* Sr<sub>2</sub>CrNbO<sub>6</sub> (P6<sub>3</sub>/mmc): ML-r²SCAN+U Young's modulus 239 GPa
* K<sub>6</sub>LiSe<sub>3</sub>Br<sub>6</sub>Cl<sub>17</sub> (I4/m): ML-r²SCAN+rVV10 hole mass (in the ab plane) 5 m_e
* Ba<sub>2</sub>Mg<sub>5</sub>Rh<sub>2</sub> (P2<sub>1</sub>/m): ML-r2SCAN hydrostatic bulk modulus 32 GPa
* Zr<sub>2</sub>Mn<sub>3</sub>Ni (R-3m): ML-r2SCAN mean sound speed 3.7 km/s
* K<sub>2</sub>CuCoBr<sub>6</sub> (P4/mmm): ML-r²SCAN+U permittivity at 633 nm (ε1) 2
* BaLa<sub>5</sub>Ga<sub>3</sub> (Pmc2<sub>1</sub>): ML-r2SCAN elastic constant (C11) 59 GPa
* LiHf<sub>4</sub>Ti<sub>2</sub>Sn<sub>2</sub> (I4/mmm): ML-r2SCAN wavelength (dip in reflectance) 469 nm
* K<sub>3</sub>Nd<sub>3</sub>Sn<sub>3</sub>Se<sub>4</sub>S<sub>8</sub> (P-1), temp. 300 K: ML-r²SCAN+rVV10 four phonon percent of heat carrying phonons scattering 17
* In<sub>0.6875</sub>Ga<sub>0.3125</sub>P/Al<sub>0.5625</sub>Ga<sub>0.4375</sub>As interface on GaAs<sub>0.25</sub>P<sub>0.75</sub>(110): ML-HSE06 with spin–orbit coupling estimated second layer's gap 1.4 eV
* Mg<sub>6</sub>ZrSn (Amm2): ML-r2SCAN formation energy with spin-orbit coupling 0.0 eV/atom
* Sc<sub>8</sub>Ga<sub>7</sub>Ni<sub>10</sub>Ag<sub>4</sub>Sn<sub>5</sub> (P3m1): ML-r2SCAN interband ε2 (0.5 eV) 53
* Sr2GaBiSb (Pmmn): ML-r²SCAN+rVV10 reflectance (450 nm) 39 %